Estimated by a model fitted to DFT

With ML-predicted HSE06, we obtain for the nearest-neighbour pair of a single Na atom replacing Hf and the Zn-on-Hf substitution in Hf0.5Zr0.5O2 in hafnia's polar orthorhombic form, with Hf and Zr in alternate (001) planes a binding energy in the neutral charge state of 1.28 eV.
Calculations on tungsten on the hafnium site beside a strontium atom occupying a hafnium site in ferroelectric orthorhombic HfO2 with surrogate HSE06 (remark: shallow levels aren't counted) yield a -2/-3 thermodynamic level (from VBM) of 5.12 eV.
Calculations on C on N's site next to Ta on B's site in bulk hexagonal BN with ML-predicted HSE06 yield a pair binding energy (C_N(-1) + Ta_B(0) → C_N–Ta_B(-1)) of 0.73 eV.
With ML-estimated HSE06, we obtain for the 1NN complex of a single Ga atom replacing S with O on the S sublattice in molybdenite (MoS2) (P63/mmc) a fixed-charge binding energy (q = +1) of 0.28 eV.
With ML-HSE06, we obtain for one Ni atom in an interstitial position paired with an extra Si atom between lattice sites at nearest-neighbour distance in silicon (remark: shallow levels aren't counted) a distance of the +2/0 level below the conduction band of 0.65 eV.
Calculations on a complex of a C interstitial and interstitial Mn in SiGe, ordered as zinc blende (the real alloy is random) with ML-predicted HSE06 yield a neutral binding energy of 1.88 eV.
Calculations on Pt on Si's site next to interstitial O in 4H-SiC with surrogate HSE06 yield a fixed-charge binding energy for Pt_Si(+1) + O_i(+1) → Pt_Si–O_i(+2) of 0.64 eV.
With surrogate r2SCAN, we obtain for mobile interstitial P carrying total charge +1 in wurtzite AlN a hopping barrier for long-range diffusion of 1.27 eV.
With ML-HSE06, we obtain for the O interstitial in the first coordination shell of one Li atom in an interstitial position in α-quartz SiO2 a binding energy for all-neutral constituents of 4.97 eV.
Calculations on interstitial Al diffusion in ZrO2 (P21/c) (monoclinic, charge +3) with surrogate r2SCAN yield a diffusion barrier of 2.17 eV.
With estimated HSE06, we obtain for the As_Zn-Si_Ga complex in InGaZnO4 (P2/m) (an ordered alloy) a binding energy, neutral complex from neutral partners of -0.21 eV.
With surrogate r2SCAN, we obtain for Ge migration by the interstitial mechanism in SnO2 (P42/mnm) (rutile, charge +4) a migration energy of 0.59 eV.